Surrogate-model predictions

rutile SnO2, nearest-neighbour pair of a single As atom replacing O and Si occupying one Sn site
functional: ML-estimated HSE06
binding energy of the -1 complex: 0.63 eV

wurtzite ZnO, substitutional As on the O sublattice next to a Li_Zn substitution
functional: surrogate HSE06
binding energy (positive if they attract) (As_O(+1) + Li_Zn(0) → As_O–Li_Zn(+1)): 2.06 eV

monoclinic HfO2 (P21/c), single C atom replacing Hf as a nearest neighbour of one Cd atom in place of a host Hf atom
functional: ML-HSE06
binding energy of the neutral pair: 1.32 eV

diamond, nearest-neighbor pair of a Fe_i interstitial and substitutional O on the C sublattice
functional: ML-estimated HSE06
neutral binding energy: 4.48 eV

h-BN, nearest-neighbor pair of a Si atom occupying a B site and C in place of one B atom
functional: ML-estimated HSE06
pair binding energy for a Fermi level at the valence band's top: -0.9 eV

cubic BAs (F-43m), complex of I replacing an As atom and Zr substituting for B
functional: estimated HSE06
stabilization energy of the pair in I_As(+2) + Zr_B(+1) → I_As–Zr_B(+3): -0.85 eV

2H-WSe2 (P63/mmc), Si_W-F_i complex
functional: ML-predicted HSE06
binding energy (positive if they attract) (Si_W(-2) + F_i(-1) → Si_W–F_i(-3)): -0.64 eV

sapphire (Al2O3), As on Al's site next to Sc on Al's site
functional: ML-predicted HSE06
E_B (neutral): 0.22 eV

zircon-type HfSiO4, Sb on Hf's site next to interstitial Cl
functional: ML-estimated HSE06
binding energy (positive if they attract) (Sb_Hf(+1) + Cl_i(-1) → Sb_Hf–Cl_i(0)): 1.14 eV

zinc-blende CdTe (F-43m), 1NN complex of the As_Te substitutional defect with one Si atom in place of a host Te atom
functional: ML-estimated HSE06
binding energy (Fermi level at the conduction band's bottom): -0.39 eV

β-Ga2O3, Ge_Ga-Cu_i pair
functional: ML-predicted HSE06
binding energy of the +3 complex: -0.79 eV

bixbyite In2O3, P at a site normally held by O and Ni at a site normally held by In on neighbouring sites
functional: ML-HSE06
binding energy (positive if they attract) (Ni_In(-1) + P_O(+3) → Ni_In–P_O(+2)): 2.74 eV

zinc-blende GaAs, extra Fe atom between lattice sites immediately neighbouring the Lu-on-Ga substitution
functional: estimated HSE06
complex binding energy, Lu_Ga(0) + Fe_i(+1) → Lu_Ga–Fe_i(+1): 0.16 eV

4H-SiC, nearest-neighbor pair of a W atom occupying a C site and F on the C site
functional: ML-estimated HSE06
binding energy at E_F = the valence band's top: -1.75 eV

HfZrO4 (Pc), complex of Zr on the O site and an extra, interstitial Na atom, an ordered alloy
functional: ML-HSE06
fixed-charge binding energy for Zr_O(-2) + Na_i(-1) → Zr_O–Na_i(-3): 0.79 eV

silicon, S substituting for Si paired with an extra, interstitial Ni atom
functional: surrogate HSE06
binding energy (positive if they attract) (S_Si(0) + Ni_i(0) → S_Si–Ni_i(0)): 0.43 eV

β-Si3N4, nearest-neighbor pair of B on the Si site and As at a Si site
functional: ML-estimated HSE06
pair binding energy at total charge 0: 0.76 eV

diamond-cubic Ge (Fd-3m), V_Ge-Fe_i pair
functional: ML-estimated HSE06
binding energy of the pair in charge state -1: 1.79 eV

zinc-blende ZnSe (F-43m), complex of a vacancy left by a missing Zn atom and the C_Se substitutional defect at nearest-neighbour separation
functional: ML-predicted HSE06
association energy for C_Se(-1) + v_Zn(-1) → C_Se–v_Zn(-2): 0.37 eV

low quartz (SiO2), interstitial N as a nearest neighbour of one Ge atom in place of a host Si atom
functional: ML-HSE06
binding energy (positive if they attract) (Ge_Si(0) + N_i(0) → Ge_Si–N_i(0)): 0.12 eV

bulk 2H-MoS2, H_i interstitial next to an O interstitial
functional: ML-estimated HSE06
binding energy of the -1 complex: 0.27 eV

cubic scandium sesquioxide, defect pair of Zr incorporated on the Sc sublattice and the vanadium interstitial
functional: estimated HSE06
binding energy (positive if they attract) (Zr_Sc(-1) + vanadium_i(-1) → Zr_Sc–vanadium_i(-2)): 0.64 eV

wurtzite GaN, complex of Mn substituting for Ga and S replacing a N atom
functional: ML-HSE06
binding energy (positive if they attract) (Mn_Ga(-1) + S_N(+1) → Mn_Ga–S_N(0)): 0.85 eV

rutile TiO2 (P42/mnm), Ga_O substitution paired with sulfur substituting for oxygen
functional: surrogate HSE06
binding energy (positive if they attract) (between neutral defects): 0.57 eV